ML-DFT (r2SCAN) gives Ca2RuZnFe (space group P4/mmm) a mean atomic volume of 22 Å^3/atom.
ML-DFT (r2SCAN) predicts that Rb₂EuMgBi₂ (space group P4̄m2) has an estimated hydrostatic deformation potential of the gap (dE_g/dlnV) of -2.1 eV.
ML-hybrid DFT (HSE06) gives CsLa₂Ag₃Te₅ (space group Cmcm) an estimated direct band gap with SOC of 1.7 eV.
ML-hybrid DFT (HSE06) gives Tl2BeGeSe4 (space group I-42m) a mass density of 6.5 g/cc.
ML-DFT (r2SCAN) gives SrS₂Si₄ (space group I4/mmm) an interband ε2 at 0.75 eV of 16.
ML-DFT (r2SCAN) predicts that Pd₈AgGe₂ (space group C2/m) has a spectral reflectance R(λ) at 633 nm of 61 %.
ML-DFT (r2SCAN) gives Ba₃Li₂B₂TeN₆ (space group Ima2) an estimated Eg (direct) of 2.0 eV.
ML-r2SCAN+rVV10 predicts that PbBSiOxNy glass (Pb:B:Si = 48:31:21, O:N = 84:16) (remark: a learned potential made the glass) has an average cation coordination number of 4.4.